{"compound": "Y2Pa3Te3H3S3", "space_group": "Cmc21", "method": "ML-r2SCAN+rVV10", "energy of formation [eV per atom]": -1.42}